Rough figures, taken from calculations and perturbed at random

{"compound": "CuAu-type In0.5Ga0.5As", "system": "Si_Ga-Vac_In, chemically ordered alloy", "method": "approximate HSE06", "remark": "Si_Ga–v_In can rearrange into a lower defect; v_In can rearrange into a lower defect", "binding energy (positive if they attract) (Si_Ga(+1) + v_In(-1) → Si_Ga–v_In(0)) [eV]": 0.2}
{"compound": "4H-SiC", "system": "B_Si-Ge_Si", "method": "approximate HSE06", "binding energy (positive if they attract) (Fermi level at mid-gap) [eV]": -0.08}
{"compound": "monoclinic ZrO2", "space_group": "P2_1/c", "system": "Cl_O-Nb_Zr", "method": "approximate HSE06", "remark": "the host may rearrange around Cl_O(+3)", "binding energy (positive if they attract) (Cl_O(+3) + Nb_Zr(+1) → Cl_O–Nb_Zr(+4)) [eV]": -0.16}
{"compound": "zinc-blende InP", "space_group": "F-43m", "system": "C_P-Se_P", "method": "approximate HSE06", "binding energy (positive if they attract) (between neutral defects) [eV]": 1.99}
{"compound": "CaF2", "space_group": "Fm-3m", "system": "vacancy of Ca next to a vacancy of F", "method": "approximate HSE06", "remark": "the host may rearrange around v_Ca(0)", "binding energy (positive if they attract) (between neutral defects) [eV]": 6.96}
{"compound": "zinc-blende GaP", "space_group": "F-43m", "system": "Mg on Ga's site next to Te on P's site", "method": "approximate HSE06", "binding energy (positive if they attract) (between neutral defects) [eV]": 2.76}
{"compound": "diamond cubic Si", "system": "N_i-N_i", "method": "approximate HSE06", "binding energy (positive if they attract) (N_i(0) + N_i(0) → N_i–N_i(0)) [eV]": 3.3}
{"compound": "beta-Ga2O3", "space_group": "C2/m", "system": "S on O's site next to a vacancy of Ga", "method": "approximate HSE06", "remark": "S_O–v_Ga(+3) can rearrange into a lower defect; S_O–v_Ga can rearrange into a lower defect; v_Ga(+1) can rearrange into a lower defect; the host may rearrange around v_Ga(+1); v_Ga can rearrange into a lower defect", "binding energy (positive if they attract) (S_O(+2) + v_Ga(+1) → S_O–v_Ga(+3)) [eV]": 6.88}
{"compound": "wurtzite GaN", "system": "Be_Ga-O_N", "method": "approximate HSE06", "binding energy (positive if they attract) (between neutral defects) [eV]": 3.3}
{"compound": "rock-salt MgO", "system": "B_Mg-Na_Mg", "method": "approximate HSE06", "binding energy (positive if they attract) (B_Mg(-1) + Na_Mg(-1) → B_Mg–Na_Mg(-2)) [eV]": -0.07}
{"compound": "C", "space_group": "Fd-3m", "system": "B on C's site next to interstitial H", "method": "approximate HSE06", "binding energy (positive if they attract) (B_C(-1) + H_i(+1) → B_C–H_i(0)) [eV]": 2.22}
{"compound": "alpha-Al2O3", "space_group": "R-3c", "system": "Y on Al's site next to Zr on Al's site", "method": "approximate HSE06", "remark": "some electrons of Y_Al–Zr_Al(-2) may be the host's own", "binding energy (positive if they attract) (Y_Al(0) + Zr_Al(-1) + e⁻ → Y_Al–Zr_Al(-2)) [eV]": 1.21}
{"compound": "α-quartz SiO2", "space_group": "P3_221", "system": "S_O-Na_i", "method": "approximate HSE06", "binding energy (positive if they attract) (S_O(0) + Na_i(0) → S_O–Na_i(0)) [eV]": 0.7}
{"compound": "cubic Sc2O3", "space_group": "Ia-3", "system": "Mg_Sc-Vac_Sc", "method": "approximate HSE06", "remark": "Mg_Sc–v_Sc(-4) may not be converged", "binding energy (positive if they attract) (Fermi level at the conduction band's bottom) [eV]": -0.91}
{"compound": "2H-WS2", "space_group": "P6_3/mmc", "system": "Cl_S-Nb_W", "method": "approximate HSE06", "binding energy (positive if they attract) (Fermi level at the conduction band's bottom) [eV]": 0.35}
{"compound": "antiferrodistortive SrTiO3", "system": "Mg_Ti-Mg_Ti", "method": "approximate HSE06", "remark": "sensitive to the host's soft mode; the perfect host can distort, which the reference lacks; the host may rearrange around Mg_Ti–Mg_Ti(0); the host may rearrange around Mg_Ti(0)", "binding energy (positive if they attract) (Mg_Ti(0) + Mg_Ti(0) → Mg_Ti–Mg_Ti(0)) [eV]": -0.19}
{"compound": "monoclinic HfO2", "space_group": "P21/c", "system": "Nb on Hf's site next to interstitial N", "method": "approximate HSE06", "remark": "Nb_Hf–N_i(-2) can rearrange into a lower defect; Nb_Hf–N_i can rearrange into a lower defect; N_i(-3) can rearrange into a lower defect; the host may rearrange around N_i(-3); N_i can rearrange into a lower defect", "binding energy (positive if they attract) (Nb_Hf(+1) + N_i(-3) → Nb_Hf–N_i(-2)) [eV]": 1.68}
{"compound": "ordered Hf0.5Zr0.5O2", "space_group": "Pc", "system": "Sr_Hf-Y_Hf, chemically ordered alloy", "method": "approximate HSE06", "binding energy (positive if they attract) (between neutral defects) [eV]": 1.16}
{"compound": "wurtzite ZnO", "system": "S_O-Sn_Zn", "method": "approximate HSE06", "binding energy (positive if they attract) (S_O(0) + Sn_Zn(+2) → S_O–Sn_Zn(+2)) [eV]": 0.36}
{"compound": "hexagonal BN", "system": "C_B-H_i", "method": "approximate HSE06", "binding energy (positive if they attract) (Fermi level at mid-gap) [eV]": 1.99}
{"compound": "InGaZnO4", "space_group": "P2/m", "system": "Hf_In-Vac_Ga, chemically ordered alloy", "method": "approximate HSE06", "remark": "Hf_In–v_Ga(+3) can rearrange into a lower defect; the host may rearrange around Hf_In–v_Ga(+3); Hf_In–v_Ga can rearrange into a lower defect; the host may rearrange around v_Ga(0); v_Ga can rearrange into a lower defect", "binding energy (positive if they attract) (Fermi level at the valence band's top) [eV]": 1.31}
{"compound": "2H-MoS2", "space_group": "P6_3/mmc", "system": "N_S-Vac_S", "method": "approximate HSE06", "binding energy (positive if they attract) (N_S(-1) + v_S(0) → N_S–v_S(-1)) [eV]": 0.65}
{"compound": "bixbyite In2O3", "space_group": "Ia-3", "system": "Mo on In's site next to Sn on In's site", "method": "approximate HSE06", "binding energy (positive if they attract) (Mo_In(+3) + Sn_In(+1) → Mo_In–Sn_In(+4)) [eV]": -0.83}
{"compound": "rhombohedral perovskite LaAlO3", "system": "Ca_La-N_O", "method": "approximate HSE06", "binding energy (positive if they attract) (Ca_La(-1) + N_O(0) → Ca_La–N_O(-1)) [eV]": 0.04}
{"compound": "HfSiO4", "space_group": "I4_1/amd", "system": "B_Si-P_Si", "method": "approximate HSE06", "remark": "some electrons of B_Si–P_Si(-4) may be the host's own; B_Si–P_Si(-4) may not be converged; some electrons of P_Si(-5) may be the host's own; P_Si(-5) may not be converged", "binding energy (positive if they attract) (Fermi level at the conduction band's bottom) [eV]": -1.13}
{"compound": "rutile SnO2", "system": "In_Sn-Sb_Sn", "method": "approximate HSE06", "binding energy (positive if they attract) (between neutral defects) [eV]": 3.15}
{"compound": "zinc-blende GaAs", "system": "Cu_Ga-Ga_As", "method": "approximate HSE06", "remark": "Cu_Ga–Ga_As can rearrange into a lower defect", "binding energy (positive if they attract) (Cu_Ga(-1) + Ga_As(+1) → Cu_Ga–Ga_As(0)) [eV]": 1.34}
{"compound": "A-La2O3", "system": "Hf_La-H_i", "method": "approximate HSE06", "remark": "a level of Hf_La(0) may be missing", "binding energy (positive if they attract) (between neutral defects) [eV]": 3.77}
{"compound": "cubic Y2O3", "system": "F_O-N_O", "method": "approximate HSE06", "binding energy (positive if they attract) (F_O(+1) + N_O(+2) → F_O–N_O(+3)) [eV]": -0.59}
{"compound": "diamond-cubic Ge", "system": "In_Ge-Li_i", "method": "approximate HSE06", "binding energy (positive if they attract) (Fermi level at the conduction band's bottom) [eV]": 0.49}
{"compound": "wurtzite AlN", "space_group": "P63mc", "system": "Hf on Al's site next to Sc on Al's site", "method": "approximate HSE06", "binding energy (positive if they attract) (Hf_Al(0) + Sc_Al(0) → Hf_Al–Sc_Al(0)) [eV]": 0.36}
{"compound": "rutile TiO2", "space_group": "P42/mnm", "system": "Mg on Ti's site next to interstitial H", "method": "approximate HSE06", "remark": "sensitive to the host's soft mode; the host may rearrange around Mg_Ti–H_i(+2)", "binding energy (positive if they attract) (Mg_Ti(0) + H_i(+1) + h⁺ → Mg_Ti–H_i(+2)) [eV]": 0.61}